Output of a DFT surrogate for possibly hypothetical materials

ML-r2SCAN+rVV10 run on rhombohedral Hf4ON3 (space group No. 166), (01-18) surface plane finished: E_vac − EF = 2.34 eV
ML-r2SCAN run on Zr2Pt9Ga (space group P4/mmm), (113) surface finished: E_vac − EF = 4.98 eV
ML-r2SCAN run on Bi2CrVO8 (space group I-4), (130) surface finished: E_vac − EF = 5.56 eV
ML-r2SCAN run on Ni2Rh3 (space group C2/m), (11-2) surface finished: E_vac − EF = 4.99 eV